Neural-network predictions for materials that may not exist (not first-principles results).

P21/c SrBiO3(010) on Pnma Sb2Se3(100)
functional: ML-r²SCAN+rVV10 with HSE06 band edges
valence offset (film less substrate): -0.37 eV